CrGa2KCl6 (P-1)
functional: ML-r2SCAN+U+rVV10
hole effective mass: 3.6 m₀

NaBaPuO5 (C2/c)
functional: ML-r²SCAN
hole effective mass: 3.7 m₀

Ti6Hf3Te2Br21Cl (P3m1)
functional: ML-r2SCAN+U+rVV10
hole effective mass: 9.5 m₀

WLaSr2O6 (C2/m)
functional: ML-r2SCAN+U
hole effective mass: 6.3 m₀

PdCs2H6 (Fm-3m)
functional: ML-r²SCAN
hole effective mass: 2.78 m₀

Co2CaO4 (Cmcm)
functional: ML-r²SCAN
hole effective mass: 5.1 m₀

TlRbCl2F2 (Cmcm)
functional: ML-r2SCAN+rVV10
hole effective mass: 2.73 m₀

Cs2WPu3O12 (C2/m)
functional: ML-r²SCAN
hole effective mass: 4.5 m₀

C16H13BrPt2O3 (Cc)
functional: ML-r2SCAN+rVV10
hole effective mass: 8.4 m₀

Ta2O14S3 (Pna2_1)
functional: ML-r²SCAN
hole effective mass: 24.2 m₀

YCsSiSe4 (P2_1)
functional: ML-r2SCAN+rVV10
hole effective mass: 1.10 m₀

Bi2H2TeO (P-3m1)
functional: ML-r²SCAN
hole effective mass: 0.36 m₀